Neural-network predictions (not calculations)

[ML-r²SCAN] Cu5Sb in P3m1: volume-normalised absorption cross-section of a small spherical particle in water over 700–1350 nm = 3.4 μm²/μm³
[ML-r²SCAN] Ba₂Zn₂Ge₃ in C2/m: elastic tensor component C33 = 88 GPa
[ML-r²SCAN] SrTaO3 in Pm-3m: universal anisotropy index A^U = 1.4
[ML-r2SCAN+SOC] NaYP₄O₁₂ in P2₁/c: CB spin-splitting coefficient α = 0.000 eV Å
[ML-r2SCAN+rVV10] Cmcm Pd3Te2(010) on P-43m Cu3NbSe4(110): interfacial dipole energy = 0.2 eV
[ML-r2SCAN+SOC] BaYCuS₃ in P2₁/m: valence-band spin-splitting constant = 0.000 eV Å
[ML-r²SCAN] Ge₄C₂O in C2/m: universal anisotropy index A^U = 1.5
[ML-r²SCAN] Ca₃Al₄CuGe₃As₃ in P6̄2m: theoretical density = 4.2 g/cm³
[ML-HSE06] SrY2Co2Si3O12 in I41/acd: real part of the refractive index = 1.8
[ML-r2SCAN+U] In₂GaCrO₆ in R3, at a temperature of 300 K: median lifetime of the phonons responsible for heat conduction = 24 ps
[ML-r²SCAN] CuTiCo in P4/nmm: solar energy absorption of an opaque layer = 45 %
[ML-r2SCAN+U+rVV10 shifted to the HSE06 gap] MgCu₂Cl₆ in C2/m: V_d = 13
[ML-r²SCAN] Ti₃₀Ga₂Co₃Ru₂Rh₃ in I4/mmm: ω_p,max = 2.2 eV
[ML-r2SCAN+rVV10] K₃RbTl₈H₈I₃F in I4̄: atomization energy per atom with SOC = 2.2 eV per atom
[ML-r²SCAN] Pd4LuRe2Se12 in R-3m: vibrational contribution to the free energy at 200 K = 0 meV atom⁻¹
[ML-r²SCAN] Ca₂LaMn₄Ge₄ in Immm: universal anisotropy index A^U = 0.15